Values estimated by a neural network for possibly hypothetical materials

Compound  Theory  Remark  Ideal work of separation [J m-2]
Pm-3m HoTl(110)/P6₃/m Si₃N₄(0001), coincidence cell 2  ML-r2SCAN+rVV10  this method failed a lab check  3.0
Fm-3m ZrN(100)/Cmcm YGe(001)  ML-r2SCAN+rVV10  this method failed a lab check  1.5
I4/mcm SrS₂(112)/Pbam Bi₂Al₄O₉(010)  ML-r2SCAN+rVV10  this method failed a lab check  0.7
Fm-3m PbTe(100)/Pm-3m ScPt₃(111)  ML-r2SCAN+rVV10  this method failed a lab check  1.7
P63/mmc TlInS2(0001) on Im-3m Mo(100)  ML-r2SCAN+rVV10  this method failed a lab check  1.6
Pnma CaTiO₃(001)/Fm-3m K₂O(110)  ML-r2SCAN+rVV10  this method failed a lab check  1.2
Fm-3m NdSb(100)/Cmce Ba₂PdF₆(111), coincidence cell 2  ML-r2SCAN+rVV10  this method failed a lab check  0.9
R-3m PdCoO₂(0001)/R-3m HgIn(01-12)  ML-r2SCAN+rVV10  this method failed a lab check  3.6